Rough figures, taken from calculations and perturbed at random

1. α-Al2O3 (R-3c), Mg_Al-N_O pair: approximate HSE06 complex binding energy for total charge +3 2.26 eV
2. β-Ga2O3, complex of a Cl atom occupying an O site and In in place of one Ga atom: approximate HSE06 fixed-charge binding energy (q = +1) 0.11 eV
3. wurtzite AlN (P63mc), Ge substituting for Al paired with a Zn atom occupying an Al site: approximate HSE06 binding energy at E_F = the valence band's top -0.44 eV
4. monoclinic HfO2, yttrium in place of one hafnium atom beside substitutional aluminum on the hafnium sublattice: approximate HSE06 (remark: the host may rearrange around Al_Hf–Y_Hf(0)) transition level above valence band (0/-2) 1.59 eV
5. quartz (SiO2) (P3221), substitutional hafnium on the silicon sublattice paired with substitutional nitrogen on the oxygen sublattice: approximate HSE06 0/-1 charge-state transition energy above the VBM 3.99 eV
6. wurtzite GaN, first-neighbour pair formed by In occupying one Ga site and substitutional B on the Ga site: approximate HSE06 pair binding energy for a Fermi level at the conduction band's bottom 0.33 eV
7. 4H-SiC, N_Si + V_Si complex in the -2 charge state, unpaired electrons: 1: approximate r2SCAN long-range migration barrier (within the (0 0 1) plane) 5.58 eV
8. Hf0.5Zr0.5O2 in hafnia's polar orthorhombic form, with Hf and Zr in alternate (001) planes, F_O-W_Hf complex: approximate HSE06 binding energy evaluated at mid-gap -0.29 eV
9. C (Fd-3m), nearest-neighbour pair of a single Sn atom replacing C and substitutional Mg on the C site: approximate HSE06 binding energy evaluated at the valence band's top 5.1 eV
10. diamond cubic Si (Fd-3m), single Au atom replacing Si and the O interstitial side by side: approximate HSE06 position of the +1/0 level above the VBM 0.22 eV
11. quartz-type GeO2, Mo(i), q = +2, unpaired electrons: 2: approximate r2SCAN activation energy for migration (along [0 0 1]) 0.53 eV
12. Si3N4, C_i [-2], β-phase: approximate r2SCAN energy barrier for diffusion (excluding formation) (along [0 0 1]) 1.79 eV